{"formula": "La2AgAu4Al3", "sg": "#115", "xc": "ML-r2SCAN meta-GGA", "universal anisotropy index A^U": 1.04}
{"formula": "LaF3", "sg": "Pnma", "xc": "ML-GW (G0W0@r²SCAN)", "estimated E_gap with SO coupling [eV]": 9.02}
{"formula": "Sc3CuMg2", "sg": "#123", "xc": "ML-r2SCAN meta-GGA", "spectral reflectance R(λ) at 633 nm [%]": 54.8}
{"formula": "LiTlO2", "sg": "#166", "xc": "ML-r2SCAN meta-GGA", "electron effective mass in the ab plane [m_e]": 0.29}